Surrogate-model predictions

zinc-blende ZnS in #216, I hopping between interstitial positions, q=-1
functional: ML-estimated DFT (r2SCAN)
migration barrier: 0.65 eV

rutile germanium dioxide in #136, Ge-vacancy-assisted migration of Ge-site In, q=-5
functional: ML-predicted hybrid DFT (HSE06)
migration barrier: 2.55 eV